Compound & Space group & Functional & Reflectance at a wavelength of 650 nm [%] \\
\hline
Sc$_7$Si$_9$B$_6$C$_2$ & P2/m & ML-DFT (r2SCAN) & 49.5 \\
Sr$_4$GeP & P4/mmm & ML-DFT (r2SCAN) & 28.8 \\
Ba$_3$Cr$_3$Zn$_2$ & Cmcm & ML-DFT (r2SCAN) & 51.1 \\
K$_2$Pd$_3$Al$_9$ & Cmcm & ML-DFT (r2SCAN) & 55.5 \\